Surrogate-model predictions

ML-hybrid DFT (HSE06) run on zinc-blende GaP (F-43m), I on P's site next to Te on P's site finished: binding energy (positive if they attract) (I_P(0) + Te_P(+1) → I_P–Te_P(+1)) = -0.04 eV
ML-hybrid DFT (HSE06) run on monoclinic ZrO2, fluorine–vacancy complex (F_i–V_Zr) (remark: shallow levels aren't counted) finished: transition level above valence band (-3/-5) = 2.71 eV
estimated hybrid DFT (HSE06) run on rock-salt MgO, lithium–chlorine complex (Li_Mg–Cl_O) finished: binding energy (positive if they attract) (Cl_O(+1) + Li_Mg(-1) → Cl_O–Li_Mg(0)) = 1 eV
ML-hybrid DFT (HSE06) run on ordered Hf0.5Zr0.5O2 (No. 7), tantalum–tantalum complex (Ta_Hf–Ta_Hf), an ordered alloy (remark: shallow levels aren't counted) finished: transition level above valence band (-4/-6) = 5.55 eV
ML-hybrid DFT (HSE06) run on wurtzite GaN (P63mc), interstitial Fe next to interstitial H finished: binding energy (positive if they attract) (Fe_i(+1) + H_i(+1) → Fe_i–H_i(+2)) = -0.12 eV
ML-predicted hybrid DFT (HSE06) run on Si2N2O (Cmc21), Lu on Si's site next to S on O's site finished: binding energy (positive if they attract) (Lu_Si(+1) + S_O(+1) → Lu_Si–S_O(+2)) = 2.67 eV
surrogate hybrid DFT (HSE06) run on BN (No. 216), chlorine–chlorine complex (Cl_i–Cl_N) finished: binding energy (positive if they attract) (Cl_N(+2) + Cl_i(+1) → Cl_N–Cl_i(+3)) = -1.32 eV
ML-estimated hybrid DFT (HSE06) run on α-quartz GeO2 (No. 152), tin–bromine complex (Sn_Ge–Br_O) (remark: shallow levels aren't counted) finished: transition level above valence band (0/-1) = 5.45 eV
ML-hybrid DFT (HSE06) run on wurtzite ZnO, iron–silicon complex (Fe_i–Si_Zn) (remark: shallow levels aren't counted) finished: transition level below conduction band (+3/+2) = 0.98 eV
surrogate hybrid DFT (HSE06) run on zinc-blende CdTe, yttrium–silver complex (Y_Cd–Ag_Cd) finished: binding energy (positive if they attract) (Fermi level at mid-gap) = 0.3 eV
ML-estimated hybrid DFT (HSE06) run on rutile TiO2, phosphorus–germanium complex (P_Ti–Ge_Ti) finished: binding energy (positive if they attract) (Ge_Ti(0) + P_Ti(-1) → Ge_Ti–P_Ti(-1)) = 0.02 eV
ML-estimated hybrid DFT (HSE06) run on 4H-SiC, nitrogen–antimony complex (N_i–Sb_Si) (remark: shallow levels aren't counted) finished: transition level above valence band (+1/0) = 1.31 eV